Q: What does ML-r2SCAN with HSE06's shift give for amorphous strontium-gallium-antimony-selenium (16 at.% Sr, 13 at.% Ga, 18 at.% Sb and 53 at.% Se) (remark: a learned potential made the glass; this method failed a lab check)?
A: The estimated Tauc band gap is 1.63 eV.

Q: What does ML-r2SCAN with HSE06's shift give for amorphous Y70La20B10 oxynitride with 44% N (remark: a learned potential made the glass; this method failed a lab check)?
A: The estimated Tauc band gap is 3.07 eV.

Q: What does ML-r2SCAN with HSE06's shift give for a-Si28.5B7.1O58N6.4 (remark: a learned potential made the glass; this method failed a lab check)?
A: The estimated Tauc band gap is 6.52 eV.

Q: What does ML-r2SCAN with HSE06's shift give for a-Si25.7Ca7.8Pb3.7O62.8 (remark: a learned potential made the glass; this method failed a lab check)?
A: The estimated Tauc band gap is 5.29 eV.

Task: estimate the ML-r2SCAN with HSE06's shift result for a-P17.3Al15.9La1.4O57.5N7.8 (remark: a learned potential made the glass; this method failed a lab check).
Answer: estimated Tauc band gap 6.21 eV

Q: What does ML-r2SCAN with HSE06's shift give for amorphous N45Ti38Al9P8 oxide (remark: a learned potential made the glass; this method failed a lab check)?
A: The estimated Tauc band gap is 3.97 eV.

Q: What does ML-r2SCAN with HSE06's shift give for amorphous Ba52Ta48 oxide (remark: a learned potential made the glass; this method failed a lab check)?
A: The estimated Tauc band gap is 5.28 eV.

Q: What does ML-r2SCAN with HSE06's shift give for amorphous gallium-arsenic-tellurium-selenium (3 at.% Ga, 12 at.% As, 2 at.% Te and 83 at.% Se) (remark: a learned potential made the glass; this method failed a lab check)?
A: The estimated Tauc band gap is 1.40 eV.

Task: estimate the ML-r2SCAN with HSE06's shift result for a-Al21.9Ta11.5Ba2.5O64.1 (remark: a learned potential made the glass; this method failed a lab check).
Answer: estimated Tauc band gap 5.03 eV

Q: What does ML-r2SCAN with HSE06's shift give for amorphous In39Si6Se55 (remark: a learned potential made the glass; this method failed a lab check)?
A: The estimated Tauc band gap is 1.13 eV.

Q: What does ML-r2SCAN with HSE06's shift give for a-Ta14.5Zr13.8Lu3.1O68.6 (remark: a learned potential made the glass; this method failed a lab check)?
A: The estimated Tauc band gap is 4.83 eV.

Q: What does ML-r2SCAN with HSE06's shift give for amorphous tin-germanium-tellurium-sulfur (35 at.% Sn, 24 at.% Ge, 26 at.% Te and 15 at.% S) (remark: a learned potential made the glass; this method failed a lab check)?
A: The estimated Tauc band gap is 0.37 eV.

Task: estimate the ML-r2SCAN with HSE06's shift result for a-(Zr0.49Sn0.4Si0.11)O2 (remark: a learned potential made the glass; this method failed a lab check).
Answer: estimated Tauc band gap 4.14 eV

Q: What does ML-r2SCAN with HSE06's shift give for amorphous Ge24Mg12Te48S16 (remark: a learned potential made the glass; this method failed a lab check)?
A: The estimated Tauc band gap is 0.85 eV.

Q: What does ML-r2SCAN with HSE06's shift give for amorphous Hf44Fe33Te23 oxide (remark: a learned potential made the glass; this method failed a lab check)?
A: The estimated Tauc band gap is 3.92 eV.

Task: estimate the ML-r2SCAN with HSE06's shift result for amorphous Si68Al19Zr13 oxynitride with 67% N (remark: a learned potential made the glass; this method failed a lab check).
Answer: estimated Tauc band gap 3.69 eV

Task: estimate the ML-r2SCAN with HSE06's shift result for amorphous indium-arsenic-selenium (15 at.% In, 36 at.% As and 49 at.% Se) (remark: a learned potential made the glass; this method failed a lab check).
Answer: estimated Tauc band gap 1.29 eV

Task: estimate the ML-r2SCAN with HSE06's shift result for a-Ti17.2Ta10Nb2.2Si1.9O68.7 (remark: a learned potential made the glass; this method failed a lab check).
Answer: estimated Tauc band gap 4.20 eV

Task: estimate the ML-r2SCAN with HSE06's shift result for amorphous germanium-tellurium-selenium (8 at.% Ge, 61 at.% Te and 31 at.% Se) (remark: a learned potential made the glass; this method failed a lab check).
Answer: estimated Tauc band gap 0.69 eV

Q: What does ML-r2SCAN with HSE06's shift give for amorphous Zr65Al35 oxynitride with 69% N (remark: a learned potential made the glass; this method failed a lab check)?
A: The estimated Tauc band gap is 3.02 eV.

Task: estimate the ML-r2SCAN with HSE06's shift result for amorphous arsenic-tellurium-sulfur (5 at.% As, 68 at.% Te and 27 at.% S) (remark: a learned potential made the glass; this method failed a lab check).
Answer: estimated Tauc band gap 0.60 eV

Task: estimate the ML-r2SCAN with HSE06's shift result for a-Ta18.7Zr10.3Ti1.2O69.8 (remark: a learned potential made the glass; this method failed a lab check).
Answer: estimated Tauc band gap 4.66 eV

Task: estimate the ML-r2SCAN with HSE06's shift result for amorphous As49Ge21Te30 (remark: a learned potential made the glass; this method failed a lab check).
Answer: estimated Tauc band gap 0.63 eV

Q: What does ML-r2SCAN with HSE06's shift give for amorphous Zr82La18 oxide (remark: a learned potential made the glass; this method failed a lab check)?
A: The estimated Tauc band gap is 5.15 eV.

Q: What does ML-r2SCAN with HSE06's shift give for amorphous germanium-antimony-tellurium-selenium (25 at.% Ge, 22 at.% Sb, 32 at.% Te and 21 at.% Se) (remark: a learned potential made the glass; this method failed a lab check)?
A: The estimated Tauc band gap is 0.64 eV.

Q: What does ML-r2SCAN with HSE06's shift give for amorphous Pb80Hf10Li10 oxide (remark: a learned potential made the glass; this method failed a lab check)?
A: The estimated Tauc band gap is 2.69 eV.

Q: What does ML-r2SCAN with HSE06's shift give for a-Si24.6Al12.5Ca7.6O14.9N40.4 (remark: a learned potential made the glass; this method failed a lab check)?
A: The estimated Tauc band gap is 4.62 eV.

Q: What does ML-r2SCAN with HSE06's shift give for amorphous antimony-tellurium-selenium (6 at.% Sb, 20 at.% Te and 74 at.% Se) (remark: a learned potential made the glass; this method failed a lab check)?
A: The estimated Tauc band gap is 0.96 eV.

Q: What does ML-r2SCAN with HSE06's shift give for a-Bi23Si14.1O62.8 (remark: a learned potential made the glass; this method failed a lab check)?
A: The estimated Tauc band gap is 3.82 eV.

Task: estimate the ML-r2SCAN with HSE06's shift result for amorphous Ti-doped Nb2O5 (8 cation % Ti) (remark: a learned potential made the glass; this method failed a lab check).
Answer: estimated Tauc band gap 4.13 eV

Q: What does ML-r2SCAN with HSE06's shift give for amorphous Al44Si31Hf25 oxynitride with 20% N (remark: a learned potential made the glass; this method failed a lab check)?
A: The estimated Tauc band gap is 4.76 eV.

Task: estimate the ML-r2SCAN with HSE06's shift result for amorphous Hf90Zr6B4 oxynitride with 63% N (remark: a learned potential made the glass; this method failed a lab check).
Answer: estimated Tauc band gap 3.00 eV